According to ML-HSE06, In3LaS2 [P-3m1, #164] has a predicted band gap including spin-orbit coupling of 0.00 eV.